Note: every value here is a machine-learned estimate of the named method's result; none was calculated or measured. Some random noise has been added.

Result for one Ag atom in an interstitial position bound to a dopant-vacancy complex of composition P4V in germanium, ML-estimated HSE06 level, interstitial trapping energy (energy before capture minus energy after, neutral charge states throughout): 3.3 eV.
The ML-estimated HSE06 data give the trapping energy (energy released when the neutral cluster binds one more neutral interstitial) for a single F interstitial added to a monovacancy with four As substituted in its first shell in Si as 0.5 eV.
The segregation energy (negative when the best interface site is more stable than a site inside the semiconductor) for C at an interstitial site at the buried interface of Er-covered Si(110) (remark: an idealized interface), according to ML-estimated r2SCAN, is about -2.87 eV.
The work of adhesion (energy per area to part the interface into relaxed surfaces, leaving the impurity where the energy is lower) obtained with ML-estimated r2SCAN for the Al(111)-on-N-ended Ti3AlN(001) (antiperovskite structure) interface carrying a sheet density of 1.4e15 N atoms per cm² (remark: not checked against measurements) is 2.0 J/m2.
Question: For the Pt(111)/lithium niobate-type LiNbO3(11-20) boundary decorated with Ti impurities at 1.3e15 cm⁻² (remark: this method failed a lab check: a work of adhesion's change between two substrates), what is the relaxed work of separation in ML-estimated r2SCAN+rVV10? Answer: 3.3 J/m².
Q: What is the ML-estimated HSE06 binding energy of the added interstitial for the defect in Si made by adding one Ag atom in an interstitial position to the vacancy-dopant cluster Sb3V (remark: all defects neutral)? A: 3.1 eV.
Method: ML-estimated r2SCAN; property: bulk-to-interface segregation energy; structure: a single Te atom replacing Si located at the Si(110)/V3Ge (relaxed from COD 1538974) boundary (remark: an idealized interface); value: -1.64 eV.
In the ML-estimated HSE06 description of the C-on-Te substitution and one Ni atom in place of a host Zn atom on neighbouring sites in zinc-blende ZnTe, the binding energy (energy released when two neutral defects form a neutral pair) is 1.6 eV.
Density functional theory with ML-estimated r2SCAN+rVV10 puts the relaxed separation energy per unit area for Sb(0001) on Si-ended W5Si3(110) (W5Si3 structure) with Mn at a dose of 8.2e14 cm^-2 between them (remark: this method has passed no lab check, and failed one on pairs that react) at 2.53 J/m².
